Estimated by a model fitted to DFT

compound & symmetry & case & functional & remark & result \\
\hline
alpha-Al2O3 & R-3c & nearest-neighbour pair of Fe at an interstitial site and a single C atom replacing Al & surrogate HSE06 & shallow levels aren't counted & -3/-4 level relative to the VBM 7.82 eV \\
monoclinic ZrO2 & - & complex of substitutional B on the Zr sublattice and Ge on the Zr site & estimated HSE06 & shallow levels aren't counted & ε(+1/0) referenced to the valence band edge 0.89 eV \\
anatase TiO2 & I41/amd & nearest-neighbour configuration of C at a site normally held by O and C at a site normally held by Ti & ML-HSE06 & shallow levels aren't counted & ε(+1/0) above the valence band maximum 3.51 eV \\
cubic BN & - & Sr on B's site next to interstitial F & ML-predicted HSE06 & shallow levels aren't counted & +2/+1 charge-state transition energy above the VBM 0.32 eV \\
InGaZnO4 & P2/m & interstitial N atom with Mn occupying one In site as its nearest neighbour, an ordered alloy & surrogate HSE06 & shallow levels aren't counted & thermodynamic 0/-1 level above the valence band 2.35 eV \\
hexagonal La2O3 & - & Si on La's site next to interstitial C & ML-estimated HSE06 & shallow levels aren't counted & location of ε(+3/+1) above the valence band edge 3.07 eV \\